Estimates for ideal, clean interfaces

Crystal	Method	Remark	Work of separation [J/m²]
tetragonal NbP (001)/cubic SiC2N4 (100)	ML-estimated r²SCAN+rVV10	this method failed a lab check: work of separation	2.51
cubic Mo3Si (110)/tetragonal BaTiO3 (100)	ML-estimated r²SCAN+rVV10	this method failed a lab check: work of separation	2.71
orthorhombic FeAl6 (100)/cubic SrMg (100)	ML-estimated r²SCAN+rVV10	-	1.8
TiO2 (112) (I4_1/amd)/orthorhombic CdP2 (110)	ML-estimated r²SCAN+rVV10	-	0.45